* barium tin telluride (BaSnTe2) (space group No. 166), (10-14) surface: ML-r2SCAN+rVV10 ionization potential 4.24 eV
* AgZn2BTe4(110) surface (space group No. 31): ML-r2SCAN+rVV10 ionization potential 5.27 eV
* Gd2WO6 (space group Ccce), (131) surface: ML-DFT-r2SCAN ionization potential 6.57 eV
* CdIn2Al2P4Se (space group R3m), (11-20) surface: ML-r2SCAN+rVV10 ionization potential 5.67 eV
* copper titanium oxide (Cu6TiO8) (space group No. 225), (110) surface: ML-DFT-r2SCAN ionization potential 5.47 eV
* FrAgPuS3 (space group Cmcm), (010) surface: ML-r2SCAN+rVV10 ionization potential 3.05 eV
* molybdenum(VI) oxide(310) surface (space group No. 197): ML-r2SCAN+U+rVV10 ionization potential 8.22 eV
* barium ruthenium oxide (Ba2Ru3O8) (space group No. 12), (111) surface: ML-DFT-r2SCAN ionization potential 3.89 eV
* tin dioxide(201) surface (space group No. 136): ML-DFT-r2SCAN ionization potential 7.49 eV
* AgEuSeF(011) surface (space group No. 51): ML-DFT-r2SCAN ionization potential 2.92 eV
* mercury beryllium sulfide (HgBe2S3) (space group No. 36), (100) surface: ML-r2SCAN+rVV10 ionization potential 6.60 eV
* inverse spinel magnesium aluminate(110) surface (space group No. 91): ML-DFT-r2SCAN ionization potential 6.31 eV
* ZrPN3(010) surface (space group No. 33): ML-DFT-r2SCAN ionization potential 6.32 eV
* LiRa2AlBi2H2(112) surface (space group No. 115): ML-DFT-r2SCAN ionization potential 3.64 eV
* Bi3MnNbO9 (space group P21), (10-1) surface: ML-DFT-r2SCAN ionization potential 5.44 eV
* Ba3Zn21N16 (space group P21/m), (30-1) surface: ML-r2SCAN+rVV10 ionization potential 3.46 eV